Machine-learning estimates, not calculations

surrogate r2SCAN+rVV10 predicts that the B2 PrMg(100)/fcc Pd(100) interface has a work of separation per unit area of 4.25 J/m2.